Estimates for ideal, clean interfaces

| crystal | method | remark | W$_{sep}$ [J m⁻²] |
|---|---|---|---|
| P-62m TaN(11-20) on F-43m GaSb(100) | surrogate r²SCAN+rVV10 | this method failed a lab check: work of separation | 1.08 |
| P2$_1$/c MoO$_2$(10-1)/P4/mmm FePd(101) | surrogate r²SCAN+rVV10 | - | 1.73 |
| Fm-3m VN(100) on Pnma PtGe(011) | surrogate r²SCAN+rVV10 | - | 1.38 |
| F-43m BeS(110)/F-43m InAs(110) | surrogate r²SCAN+rVV10 | - | 0.28 |
| Fd-3m LaMg$_2$(100)/Fm-3m Cs$_2$GeF$_6$(110) | surrogate r²SCAN+rVV10 | this method failed a lab check: work of separation | 0.59 |
| Pm-3m TbZn(100) on Pnma ZrPtGe(100) | surrogate r²SCAN+rVV10 | - | 3.38 |
| P4$_2$/mnm IrO$_2$(101)/P-4m2 InGaAs$_2$(100) [zincblende (110)] | surrogate r²SCAN+rVV10 | this method failed a lab check: work of separation | 1.55 |
| P6$_3$/mmc Ti$_2$AlC(0001)/P6/mmm NbB$_2$(10-11) | surrogate r²SCAN+rVV10 | - | 4.47 |
| I4/mmm Pt$_2$Si(101)/I4/mcm Co$_2$B(101) | surrogate r²SCAN+rVV10 | - | 3.41 |
| P6/mmm NbB$_2$(11-20)/R-3 MnTiO$_3$(01-12) | surrogate r²SCAN+rVV10 | this method failed a lab check: work of separation | 1.88 |
| P6$_3$/mmc Mg(0001)/Pm-3m VIr$_3$(111) | surrogate r²SCAN+rVV10 | - | 3.26 |
| Fm-3m YB$_{12}$(111)/I4/mmm MoSi$_2$(110) | surrogate r²SCAN+rVV10 | - | 4.1 |
| Fd-3m LaPt$_2$(111)/Cmcm Fe$_3$Al$_2$Si$_4$(010) | surrogate r²SCAN+rVV10 | - | 3.08 |
| R-3m NaInS$_2$(10-14)/Pbca ZnSb(100) | surrogate r²SCAN+rVV10 | - | 0.3 |
| Ag(001) on Re-ended ReB2(0001) (rhenium diboride structure) | surrogate r²SCAN+rVV10 | this method has passed no lab check, and failed one on pairs that react | 3.03 |
| PtSi(210) (MnP type)/CuPd(110) interface | surrogate r²SCAN+rVV10 | this method has passed no lab check, and failed one on pairs that react | 3 |
| Cmcm DyCl$_3$(010)/Fm-3m K$_2$Te(110) | surrogate r²SCAN+rVV10 | - | 0.32 |
| P4$_2$/mnm MoO$_2$(001)/Pm-3m LaPb$_3$(111) | surrogate r²SCAN+rVV10 | - | 1.4 |
| Fm-3m Cu(111) on C2/c LaNbO4(110) | surrogate r²SCAN+rVV10 | this method failed a lab check: work of separation | 0.8 |
| I4$_1$/amd WB(001)/Fm-3m Cu(111) | surrogate r²SCAN+rVV10 | - | 3.98 |
| Im-3m Cs(100)/R-3c Zr$_3$O(11-23) | surrogate r²SCAN+rVV10 | - | 0.69 |
| Cmcm CaAg(001)/Fm-3m ThN(100) | surrogate r²SCAN+rVV10 | - | 1.33 |
| Fm-3m TiN(100)/R-3m RbErS$_2$(10-14) | surrogate r²SCAN+rVV10 | this method failed a lab check: work of separation | 0.74 |
| film of HfS3(001) [P21/m] on BaSnF6(11-20) [R-3] | surrogate r²SCAN+rVV10 | - | 0.26 |
| P4/mbm V$_3$B$_2$(110)/P4mm PbTiO$_3$(210) | surrogate r²SCAN+rVV10 | this method failed a lab check: work of separation | 3.32 |
| P6$_3$/mmc Ti$_2$AlC(0001)/F-43m AgI(111)B | surrogate r²SCAN+rVV10 | this method failed a lab check: work of separation | 2.58 |
| I4/mmm TiGa$_3$(112)/P6$_3$mc ZnO(10-10) | surrogate r²SCAN+rVV10 | this method failed a lab check: work of separation | 1.7 |
| WSi$_2$(101) (molybdenum disilicide type)/Tl(0001) interface | surrogate r²SCAN+rVV10 | this method has passed no lab check, and failed one on pairs that react | 1.45 |
| I4/mcm W$_2$B(211)/Fm-3m Th(100) | surrogate r²SCAN+rVV10 | - | 3.71 |
| Co(0001) on NaTaO3(001) (orthorhombic perovskite structure) | surrogate r²SCAN+rVV10 | this method failed a lab check: a work of adhesion's change between two substrates | 1.27 |
| P6/mmm CoSn(0001) on Pm-3m Cu3Au(111) | surrogate r²SCAN+rVV10 | - | 3.39 |
| Cc Cu$_2$SiS$_3$(010)/I4$_1$/amd TiO$_2$(101) | surrogate r²SCAN+rVV10 | - | 1.29 |